# Values estimated by a neural network for possibly hypothetical materials (not simulated directly)

Within ML-r2SCAN, Cs₂PdBi₂ (#63) (temp. 300 K) is found to have an isotopically pure lattice thermal conductivity of 0.298 W/(m K).

Within ML-HSE06, HgI2 (P-3m1) is found to have an electronic permittivity of 5.59.

IrO₃ (#167) was studied in ML-r2SCAN+rVV10, where its predicted band gap equals 0.00 eV.

Within ML-BEEF-vdW, on RPBE's structures, the (021) surface of ZrGe3 (Cmcm) is found to have an adsorption energy of H by BEEF-vdW of 0.01 eV.

CuPtRhS₄ (#74) was studied in ML-r2SCAN, without spin-orbit coupling, over all directions, where its mean electron mass equals 0.44 electron masses.

Within ML-HSE06, KMnNi3PO8 (P1) is found to have an electronic permittivity of 3.58.

Within ML-r2SCAN, Sr3GeSe3S (P21) is found to have a shear modulus of 22.9 GPa.

The (0001) surface of SbGa (R3m) was studied in ML-rev-vdW-DF2, where its surface energy equals 0.65 J/m².

Na2Cd4Br5Cl5 (Cc) was studied in ML-G0W0 with spin-orbit coupling, where its predicted band gap equals 4.83 eV.

Within ML-r2SCAN+rVV10 with HSE06 band edges, a hexagonal YSi₂(101̄0)/t-HfO₂(001) Schottky contact (remark: this method failed a lab check) is found to have an electron barrier of 1.60 eV.

Within ML-r2SCAN+rVV10 with HSE06 band edges, a Ta₂N(101̄0)/ScN(100) Schottky contact (remark: this method failed a lab check) is found to have an electron barrier of -0.07 eV.

SmPtGe (#109) was studied in ML-r2SCAN, where its plasma frequency equals 3.72 eV.

Within ML-r2SCAN with HSE06 band edges, the WB/AlN(0001̄) interface (remark: this method failed a lab check) is found to have an electron barrier of 2.30 eV.

Within ML-r2SCAN, YMg₂GaGe₂ (#26) is found to have a plasma frequency of 3.48 eV.

the SrN₂O₆(110)/TlBr(110) interface was studied in ML-r2SCAN+rVV10 with HSE06 band edges, where its valence offset (film less substrate) equals -3.21 eV.

Within ML-r2SCAN, a (203̄)-oriented Rb₂SrPuO₄ surface (#10) is found to have a surface energy of 0.50 J/m².

the In₂O₃(100)/LaFeO₃(110) interface was studied in ML-r2SCAN+rVV10 with HSE06 band edges, where its valence offset (film less substrate) equals -0.91 eV.

RbTl₆PbCl₁₀ (#14) was studied in ML-r2SCAN+rVV10, where its hole mass equals 2.18 m_e.

Within ML-r2SCAN with HSE06's shift, amorphous As49Sb18Te26Se7 (remark: a learned potential made the glass; this method failed a lab check) is found to have a predicted Tauc gap of 0.62 eV.

Nb₄P₃N (#12) was studied in ML-r2SCAN, where its bulk modulus equals 205 GPa.

C₁₂H₆N₄ (#2) was studied in ML-r2SCAN+rVV10, where its energy of formation equals 0.16 eV per atom.

a (112̄6)-oriented PbHf(AlO₃)₂ surface (#148) was studied in ML-r2SCAN, where its ionization potential equals 6.11 eV.

Within ML-r2SCAN, Fe₄GaAs (#189) is found to have an energy of formation of 0.00 eV per atom.

Within ML-r2SCAN, the amorphous SiO₂/HfO₂ interface modified by an oxide layer of 50 at.% Al and 50 at.% Ga on a cation basis (remark: a learned potential made the glass; this method failed a lab check; the HfO2 is largely crystalline) is found to have a threshold shift of 0.166 V.

Cs₃TaO₄ (#1) was studied in ML-r2SCAN, where its energy of formation equals -2.41 eV per atom.

Within ML-r2SCAN, SrMg₆Sn₆ (#71) is found to have a predicted band gap of 0.00 eV.

an AlN(101̄0)/rhombohedral Ga₂O₃(0001) junction was studied in ML-r2SCAN+rVV10 (remark: this method failed a lab check), where its work of separation equals 2.60 J/m².

Within ML-r2SCAN, Co₄₆B₄₈Fe₆ glass (remark: a learned potential made the glass) is found to have a density of 7.30 g/cm³.

The point defect Pa_La in LaPaO₄ (#141) (optimal growth conditions for forming the defect) was studied in ML-r2SCAN+rVV10 with HSE06 band edges (remark: further charges may be stable), where its formation energy with Fermi level in mid gap equals -1.53 eV.

amorphous Ti79Hf21 oxynitride with 41% N was studied in ML-r2SCAN+rVV10 (remark: a learned potential made the glass), where its Young's modulus equals 159 GPa.

amorphous H34Cu20La37O9 at 2.362 g/cm³ was studied in ML-r2SCAN (remark: a learned potential made the glass), where its static dielectric constant equals 17.8.

Within ML-r2SCAN, an isolated Se solute atom in Mn (#217) is found to have a heat of solution from its element of -0.27 eV.